# Neural-network predictions for known or invented materials (not simulated directly)

Ge<sub>7</sub>Sn/a-Ta<sub>0.8</sub>Hf<sub>0.2</sub>O<sub>2.4</sub> interface
functional: ML-r2SCAN with hybrid band edges
remark: a learned potential made the glass; this method failed a lab check
conduction band offset ΔE<sub>c</sub> (positive if lower in Ge<sub>7</sub>Sn): 2.13 eV

AgPtPuO<sub>6</sub> (C2/c), (01-2) slab, from the bulk band edges
functional: ML-hybrid DFT (HSE06)
ionization potential (IP): 7.15 eV